BiTa7V7ReO40 (Cm)
functional: ML-r2SCAN
bulk modulus B: 54 GPa

monoclinic In3VTl2Se9 (P2_1/c)
functional: ML-r2SCAN
bulk modulus B: 22.1 GPa